Learned estimates of DFT results for possibly hypothetical materials (not first-principles results)

According to ML-r2SCAN meta-GGA, Ac2Ge2O7 (space group P21/c) has a static dielectric constant of 12.6.